At the ML model of a dielectric-dependent hybrid+SOC level, the Sr$_x$Pb$_{1-x}$HfO$_3$ (x = 0.5)/PbHfO$_3$ heterojunction on a (001) BaSnO$_3$ substrate (remark: this method failed a lab check) shows a conduction-band edge of the second layer above that of the first layer of -0.89 eV.